{"formula": "RbPrSiSe₂S₂", "sg": "P2₁, #4", "xc": "ML-r²SCAN and r²SCAN+rVV10", "static dielectric constant": 9.1}